{"formula": "orthorhombic Fe3O", "sg": "Cmcm, No. 63", "xc": "ML-r2SCAN", "free-carrier plasma frequency [eV]": 3.87}
{"formula": "tetragonal Sc4Mg3Cu", "sg": "P4/mmm, No. 123", "xc": "ML-r2SCAN", "free-carrier plasma frequency [eV]": 3.46}